According to ML-r2SCAN+U, Ir₂Fe₃Ag₅O₁₀ (P1, no. 1) (remark: without LO-TO splitting) has a maximum zone-center phonon frequency (no LO-TO splitting) of 654 cm^-1.
According to ML-DFT (r2SCAN), ZnMgTeS (P3m1, no. 156) (remark: without LO-TO splitting) has a maximum zone-center phonon frequency (no LO-TO splitting) of 332 cm^-1.
At the ML-DFT (r2SCAN) level, Zn₃Al₂C₅N₁₀ (I4̄2d, no. 122) (remark: without LO-TO splitting) shows a maximum zone-center phonon frequency (no LO-TO splitting) of 2340 cm^-1.
At the ML-DFT (r2SCAN) level, TiAs12O20 (I23) (remark: without LO-TO splitting) shows a maximum zone-center phonon frequency (no LO-TO splitting) of 830 cm^-1.
According to ML-DFT (r2SCAN), HgFe₂ (I4/mmm, no. 139) (remark: without LO-TO splitting) has a maximum zone-center phonon frequency (no LO-TO splitting) of 258 cm^-1.
According to ML-r2SCAN+rVV10, SnCa₄Se₅ (I4, no. 79) (remark: without LO-TO splitting) has a maximum zone-center phonon frequency (no LO-TO splitting) of 206 cm^-1.
According to ML-r2SCAN+rVV10, NpCsS₃ (Pm3̄m, no. 221) (remark: without LO-TO splitting) has a maximum zone-center phonon frequency (no LO-TO splitting) of 267 cm^-1.
At the ML-r2SCAN+rVV10 level, Tl₂Li₂GeS₄ (Fmm2, no. 42) (remark: without LO-TO splitting) shows a maximum zone-center phonon frequency (no LO-TO splitting) of 436 cm^-1.
According to ML-DFT (r2SCAN), Zn₉SiW₅ (P6₃/mmc, no. 194) (remark: without LO-TO splitting) has a maximum zone-center phonon frequency (no LO-TO splitting) of 348 cm^-1.
According to ML-DFT (r2SCAN), Ba3MoO6 (R3) (remark: without LO-TO splitting) has a maximum zone-center phonon frequency (no LO-TO splitting) of 739 cm^-1.
According to ML-r2SCAN0, Sc3InO6 (Ia-3) (remark: without LO-TO splitting) has a maximum zone-center phonon frequency (no LO-TO splitting) of 668 cm^-1.
At the ML-DFT (r2SCAN) level, PdZnF₆ (P3̄1c, no. 163) (remark: without LO-TO splitting) shows a maximum zone-center phonon frequency (no LO-TO splitting) of 621 cm^-1.
According to ML-DFT (r2SCAN), TaRb₃O₄ (P6₃, no. 173) (remark: without LO-TO splitting) has a maximum zone-center phonon frequency (no LO-TO splitting) of 842 cm^-1.
At the ML-r2SCAN+rVV10 level, Rh₂PbS₄ (Pnma, no. 62) (remark: without LO-TO splitting) shows a maximum zone-center phonon frequency (no LO-TO splitting) of 384 cm^-1.
At the ML-r2SCAN+rVV10 level, Cd₃TeS₂ (Pmmm, no. 47) (remark: without LO-TO splitting) shows a maximum zone-center phonon frequency (no LO-TO splitting) of 284 cm^-1.
At the ML-DFT (r2SCAN) level, Ac2O3 (P-3m1) (remark: without LO-TO splitting) shows a maximum zone-center phonon frequency (no LO-TO splitting) of 411 cm^-1.
At the ML-PBEsol+U level, SnMn₃Sb₂S₉ (P2₁/c, no. 14) (remark: without LO-TO splitting) shows a maximum zone-center phonon frequency (no LO-TO splitting) of 347 cm^-1.
At the ML-DFT (r2SCAN) level, CrZr₂CaBa₄O₁₂ (Fm3̄m, no. 225) (remark: without LO-TO splitting) shows a maximum zone-center phonon frequency (no LO-TO splitting) of 783 cm^-1.
At the ML-DFT (r2SCAN) level, BAuO₃ (Pbcm, no. 57) (remark: without LO-TO splitting) shows a maximum zone-center phonon frequency (no LO-TO splitting) of 1333 cm^-1.
According to ML-DFT (r2SCAN), RhW (Pm3̄m, no. 221) (remark: without LO-TO splitting) has a maximum zone-center phonon frequency (no LO-TO splitting) of 166 cm^-1.
According to ML-DFT (r2SCAN), Bi₄GeSe₇ (P3̄m1, no. 164) (remark: without LO-TO splitting) has a maximum zone-center phonon frequency (no LO-TO splitting) of 189 cm^-1.
According to ML-r2SCAN+rVV10, Y13GeSe11S2 (P-3m1) (remark: without LO-TO splitting) has a maximum zone-center phonon frequency (no LO-TO splitting) of 292 cm^-1.
At the ML-r2SCAN+rVV10 level, MoWTeSeS₂ (P3m1, no. 156) (remark: without LO-TO splitting) shows a maximum zone-center phonon frequency (no LO-TO splitting) of 432 cm^-1.
According to ML-r2SCANh, MoSi₂O₇ (Pnc2, no. 30) (remark: without LO-TO splitting) has a maximum zone-center phonon frequency (no LO-TO splitting) of 1228 cm^-1.